Rough figures, taken from calculations and perturbed at random

monoclinic ZrO2, Si_Zr-F_i pair by approximate HSE06 (remark: Si_Zr–F_i can rearrange into a lower defect; the host may rearrange around Si_Zr–F_i(+2); F_i(+1) can rearrange into a lower defect; F_i can rearrange into a lower defect) => binding energy evaluated at the host's own trapped hole's level 0.34 eV
HfZrO4 [Pc], Al_Zr-Sr_Hf complex, an ordered alloy by approximate HSE06 (remark: the host may rearrange around Al_Zr–Sr_Hf(0); the host may rearrange around Al_Zr–Sr_Hf(-1)) => transition level above valence band (0/-1) 1.32 eV